Machine-learning estimates for materials that may not exist (not first-principles results):

ML-r2SCAN+rVV10 shifted to the HSE06 gap gives Na₂YInBr₆ (space group #146) a refractive index at 589 nm of 1.94.
ML-r2SCAN shifted to the HSE06 gap predicts that MgYCuSeS₂ (space group #63) has a refractive index at 589 nm of 2.68.
ML-r2SCAN shifted to the HSE06 gap gives K₂CaP₂O₇ (space group #14) a refractive index at 589 nm of 1.56.
ML-r2SCAN shifted to the HSE06 gap predicts that Ba₂NpZrS₆ (space group #12) has a refractive index at 589 nm of 2.89.
an ML model of an independent-particle absorption spectrum (r2SCAN, shifted to HSE06's gap) gives Mn₂SnGe₂Se₅S (space group #146) a refractive index at 589 nm of 3.89.
ML-r2SCAN+rVV10 shifted to the HSE06 gap predicts that Fr3K(TeO3)2 (space group P-3m1) has a refractive index at 589 nm of 1.81.
ML-r2SCAN+U shifted to the HSE06 gap gives LiZnPO₄ (space group #12) a refractive index at 589 nm of 1.62.
ML-r2SCAN+rVV10 shifted to the HSE06 gap gives SrCa₄MgBr₆Cl₆ (space group #115) a refractive index at 589 nm of 1.78.